At the ML-r2SCAN level, HoTaSn4 in Pbam shows a maximum phonon gap width Δω_max of 0 cm-1.
According to ML-r2SCAN+rVV10, Ag2Al2Te3S in C2/m has a maximum phonon gap width Δω_max of 80 cm-1.
According to ML-r2SCAN, Ba7Ge4Te5 in Pm has a maximum phonon gap width Δω_max of 21 cm-1.
According to ML-r2SCAN+U, Ag2MnV2O7 in P-421m has a maximum phonon gap width Δω_max of 213 cm-1.
According to ML-r2SCAN, Sr2CuGe2O7 in P-421m has a maximum phonon gap width Δω_max of 139 cm-1.
According to ML-r2SCAN, Li2C2O4 in P21/c has a maximum phonon gap width Δω_max of 401 cm-1.
According to ML-r2SCAN+U, Mg5FeO6 in C2/m has a maximum phonon gap width Δω_max of 0 cm-1.
At the ML-r2SCAN level, KNaNdNbO5 in P4/nmm shows a maximum phonon gap width Δω_max of 55 cm-1.
At the ML-r2SCAN+rVV10 level, Cs3Bi in Fm-3m shows a maximum phonon gap width Δω_max of 6 cm-1.
At the ML-r2SCAN level, CoFe3 in P-6m2 shows a maximum phonon gap width Δω_max of 0 cm-1.
According to ML-r2SCAN, NaYbSiO4 in P321 has a maximum phonon gap width Δω_max of 202 cm-1.
At the ML-r2SCAN level, Ti2Co3Ni2Se3S8 in R-3m shows a maximum phonon gap width Δω_max of 6 cm-1.